Estimates, from a fitted model

For each compound: ML-estimated static dielectric constant; ML-estimated band gap energy [electronvolts]; ML-estimated average volume per atom [Å³]; ML-estimated bulk modulus B [GPa]; ML-estimated Young's modulus [GPa]
Pm-3m VO2F = 29, 2.29, 12.15, 31.1, 75
O12Pd3Ru4Sr = 18, 0.08, 10.86, 235, 210
NaSc1.4Sb0.6O4 = 14, 4.52, 11.79, 126, 170
AgBiTeMoO8 = 26, 2.60, 13.67, 77, 90
TiPrSbO6 = 22, 3.30, 13.14, 135, 170
Er2K2B2SeO10 = 10, 4.66, 13.04, 88, 100
Ag4NiI2O8 = 10, 2.37, 14.66, 56, 47
Cd0.7Zn0.3As2 = 16, 1.03, 24.4, 48.5, 62
Ba3As2ZnO9 = 14, 4.69, 14.97, 83, 100
Bi0.37Y0.63VO4 = 22, 2.71, 13.48, 124, 110
YH3Se3 = 11, 2.61, 19.13, 24.4, 34
NbGeIO6 = 18, 3.18, 14.12, 63, 100
CaZrGe3O9 = 11, 5.34, 13.50, 123, 120
Al0.61In0.39N = 10, 3.27, 12.12, 173, 240
CuB8H4O15 (#4) = 5.3, 3.87, 8.98, 57, 100
Mg2LaPO6 = 11, 6.68, 11.74, 116, 160